Task: estimate the ML-HSE result for the bismuth manganese gallium oxide Bi2MnGaO6 (space group #1).
Answer: birefringence 0.169

Task: estimate the ML-r²SCAN result for MgAs6N12H4 (space group Cmce).
Answer: birefringence 0.069

Task: estimate the ML-r²SCAN result for Mg2GaSbO6 (space group #146).
Answer: birefringence 0.012

Q: What does ML-r²SCAN give for the lanthanum tantalum oxide LaTa7O19 (space group #188)?
A: The birefringence is 0.069.

Q: What does ML-HSE give for Ag2Mn(NO3)4 (space group P-1)?
A: The birefringence is 0.181.

Task: estimate the ML-HSE result for HgBeTe2 (space group Pna21).
Answer: birefringence 0.117

Q: What does ML-r²SCAN give for RhSbS (space group #198)?
A: The birefringence is 0.001.

Q: What does ML-HSE give for Cd5O8 (space group C2/m)?
A: The birefringence is 0.216.

Q: What does ML-r²SCAN give for the strontium indium zirconium oxide SrIn2ZrO6 (space group #146)?
A: The birefringence is 0.067.

Q: What does ML-r2SCAN, of the electrons alone, at long wavelengths give for the zirconium tungsten oxide ZrWO5 (space group #129)?
A: The birefringence is 0.104.

Q: What does ML-r2SCANh, of the electrons alone, at long wavelengths give for the potassium gallium oxide K3GaO3 (space group #12)?
A: The birefringence is 0.050.

Task: estimate the ML-HSE result for CrSiTe3 (space group #148).
Answer: birefringence 0.869